largely disordered W<sub>3</sub>Ti on top of amorphous zirconia, with 7 interfacial O atoms per nm²
functional: ML-r2SCAN meta-GGA
remark: a learned potential made the glass
rigid work of separation: 3.4 J m⁻²

Cs2HgMnCl6 (Fm-3m)
functional: ML-r²SCAN+U+rVV10
estimated energy gap: 1.0 eV